# A fitted model's guesses for materials that may not exist (not first-principles results)

[ML-r2SCAN] Sr2Bi2O2Se3 (space group C2/m), (20-1) surface: tensile surface stress averaged over directions = 0.02 N/m
[ML-r2SCAN] ScPt (space group Pm-3m), (100) surface: tensile surface stress averaged over directions = 0.87 N/m
[ML-r2SCAN] NiPt3Si4 (space group P21/m), (012) surface: tensile surface stress averaged over directions = 1.44 N/m
[ML-r2SCAN] ZnLaSb5O10 (space group P2_1/c), (1 0 -2)-oriented surface: tensile surface stress averaged over directions = -0.03 N/m
[ML-r2SCAN] Ce3CoSi3 (space group C2/m), (20-1) surface: tensile surface stress averaged over directions = 1.13 N/m
[ML-r²SCAN+U] TaTi3O8 (space group P2/m), (1 0 -2)-oriented surface: tensile surface stress averaged over directions = 1.15 N/m
[ML-r2SCAN] Ca21Ag16Te3 (space group Fmmm), (111) surface: tensile surface stress averaged over directions = 0.37 N/m
[ML-r²SCAN+U] Sr2GeP2O8 (space group P2_1/c), (0 0 1)-oriented surface: tensile surface stress averaged over directions = 0.33 N/m
[ML-r2SCAN] Zr3TiC (space group Pmn2_1), (0 1 0)-oriented surface: tensile surface stress averaged over directions = 1.17 N/m
[ML-r2SCAN] CaAs2S6 (space group P-31m), (10-11)-oriented surface: tensile surface stress averaged over directions = 0.34 N/m
[ML-r2SCAN] FeCu3Se4 (space group I-42m), (1 0 1)-oriented surface: tensile surface stress averaged over directions = -0.02 N/m
[ML-r2SCAN] ZnSr4Y7 (space group C2/m), (3 1 0)-oriented surface: tensile surface stress averaged over directions = 0.38 N/m
[ML-r²SCAN+rVV10] As4P6Se18 (space group P-1), (-1 1 1)-oriented surface: tensile surface stress averaged over directions = 0.07 N/m
[ML-r²SCAN+rVV10] K2SeBr6 (space group P4/mnc), (101) surface: tensile surface stress averaged over directions = 0.03 N/m
[ML-r2SCAN] Ag2Sc (space group Fd-3m), (1 0 0)-oriented surface: tensile surface stress averaged over directions = 0.86 N/m
[ML-r2SCAN] W5MgO10 (space group P2_1/m), (1 0 1)-oriented surface: tensile surface stress averaged over directions = -0.39 N/m
[ML-r2SCAN] ZrNiTe (space group P2_1/c), (1 1 0)-oriented surface: tensile surface stress averaged over directions = 0.55 N/m
[ML-r2SCAN] Hf5Te8 (space group C2/m), (1 1 -1)-oriented surface: tensile surface stress averaged over directions = 0.30 N/m
[ML-r2SCAN] SnCr3 (space group Pm-3n), (1 0 0)-oriented surface: tensile surface stress averaged over directions = 0.33 N/m
[ML-r2SCAN] SnCs5P3 (space group P2_1/c), (0 0 1)-oriented surface: tensile surface stress averaged over directions = 0.35 N/m
[ML-r²SCAN+rVV10] Bi2Y (space group P4/nmm), (1 0 0)-oriented surface: tensile surface stress averaged over directions = 0.80 N/m
[ML-r2SCAN] ThLaC (space group P3m1), (10-12)-oriented surface: tensile surface stress averaged over directions = 0.92 N/m
[ML-r²SCAN+rVV10] Y6Ag5 (space group C2/m), (131) surface: tensile surface stress averaged over directions = 0.79 N/m
[ML-r²SCAN+rVV10] MoTa4OSe9 (space group R3m), (11-20)-oriented surface: tensile surface stress averaged over directions = 0.58 N/m
[ML-r2SCAN] MnBaSbF (space group P4/nmm), (1 0 1)-oriented surface: tensile surface stress averaged over directions = 0.09 N/m
[ML-r2SCAN] MgO (space group P4_2/mmc), (1 0 1)-oriented surface: tensile surface stress averaged over directions = 0.29 N/m
[ML-r2SCAN] InAgO2 (space group R-3m), (0001) surface: tensile surface stress averaged over directions = 0.42 N/m
[ML-r²SCAN+rVV10] NbTe2 (space group P-3m1), (10-12)-oriented surface: tensile surface stress averaged over directions = 0.34 N/m
[ML-r²SCAN+rVV10] BiBaS2F (space group P4/nmm), (0 0 1)-oriented surface: tensile surface stress averaged over directions = 0.28 N/m
[ML-r2SCAN] FeO3H3 (space group P6_3/m), (11-20)-oriented surface: tensile surface stress averaged over directions = 0.41 N/m
[ML-r2SCAN] In2MgTa (space group Fm-3m), (1 1 1)-oriented surface: tensile surface stress averaged over directions = 2.08 N/m
[ML-r2SCAN] AlB2-type TbB2, (0001)-oriented surface: tensile surface stress averaged over directions = 2.66 N/m